# Approximate values from a learned model for materials that may not exist (not calculations)

ML-hybrid DFT (HSE06) predicts that La3AgIn2Te8 [I-42d] has an estimated bandgap energy of 1.55 eV. ML-hybrid DFT (HSE06) gives TlGa4Cu7Te8Se4 [R3m] an estimated bandgap energy of 0.00 eV. ML-DD-RSH-CAM with spin-orbit coupling predicts that AuF3 [Pnma] has an estimated bandgap energy of 5.01 eV. ML-hybrid DFT (HSE06) predicts that Mn3Hf(SeO3)8 [P-1] has an estimated bandgap energy of 2.43 eV. ML-hybrid DFT (HSE06) gives Ge4Sb24Te3Se3 [P4/mmm] an estimated bandgap energy of 0.00 eV. ML-hybrid DFT (HSE06) predicts that Fr3Ta9Po6PbO38 [P2_1] has an estimated bandgap energy of 3.33 eV. ML-hybrid DFT (HSE06) gives Ag2TeSeS2 [Cmc21] an estimated bandgap energy of 2.11 eV. ML-DD-RSH-CAM with spin-orbit coupling predicts that HgGa2GeN4 [P-1] has an estimated bandgap energy of 2.13 eV. ML-hybrid DFT (HSE06) predicts that SrMg(SO4)2 [R-3] has an estimated bandgap energy of 8.12 eV. ML-hybrid DFT (HSE06) predicts that Cu3Sc5In2S10 [P3m1] has an estimated bandgap energy of 1.33 eV. ML-hybrid DFT (HSE06) predicts that CsKTa2Te2O12 [C222_1] has an estimated bandgap energy of 3.96 eV. ML-hybrid DFT (HSE06) gives (NH4)2Cd(NH3)2(C2O4)Cl2 [P-1] an estimated bandgap energy of 5.66 eV. ML-GW (G0W0 from r²SCAN) predicts that Na3Be2CdP3 [Cmcm] has an estimated bandgap energy of 2.40 eV. ML-hybrid DFT (HSE06) predicts that Sr3Hf2VNbO12 [Cmme] has an estimated bandgap energy of 2.98 eV. ML-hybrid DFT (HSE06) gives Y3SnS2 [Immm] an estimated bandgap energy of 0.00 eV. ML-HSEsol gives NbOsGe [F-43m] an estimated bandgap energy of 0.00 eV. ML-hybrid DFT (HSE06) predicts that Ca2SnO4 (calcium orthostannate) [Pbca] has an estimated bandgap energy of 4.77 eV. ML-hybrid DFT (HSE06) gives K5Ir2W3O17 [P-1] an estimated bandgap energy of 1.20 eV. ML-G0W0 with spin-orbit coupling predicts that KAsO2 [Pbcm] has an estimated bandgap energy of 6.41 eV. ML-hybrid DFT (HSE06) predicts that SrMgZn2F8 [P-43m] has an estimated bandgap energy of 7.02 eV. ML-HSE06+D3 gives Ra2YbSbO6 [Fm-3m] an estimated bandgap energy of 4.47 eV. ML-hybrid DFT (HSE06) gives BaSrW2O8 [I-4m2] an estimated bandgap energy of 6.20 eV. ML-hybrid DFT (HSE06) gives YInO3 [C2/m] an estimated bandgap energy of 3.94 eV. ML-hybrid DFT (HSE06) gives Ta2Mn2In3BiTe11 [C2/c] an estimated bandgap energy of 0.17 eV. ML-hybrid DFT (HSE06) predicts that SrMgGe6F16 [Fdd2] has an estimated bandgap energy of 5.63 eV. ML-hybrid DFT (HSE06) gives Na2Li7CuAg2P4 [F-43m] an estimated bandgap energy of 1.18 eV. ML-hybrid DFT (HSE06) gives InAsSeS2 [R-3m] an estimated bandgap energy of 1.09 eV. ML-hybrid DFT (HSE06) predicts that Nb2MoTe2O4 [Cm] has an estimated bandgap energy of 0.00 eV. ML-hybrid DFT (HSE06) predicts that CrGe3SbS9 [P2_1/c] has an estimated bandgap energy of 2.19 eV. ML-hybrid DFT (HSE06) predicts that Zr4TeN4O [Pnma] has an estimated bandgap energy of 1.01 eV. ML-hybrid DFT (HSE06) gives Ag3MoSe4 [R32] an estimated bandgap energy of 0.00 eV. ML-hybrid DFT (HSE06) predicts that SrBaAg2S2F2 [P4mm] has an estimated bandgap energy of 2.44 eV.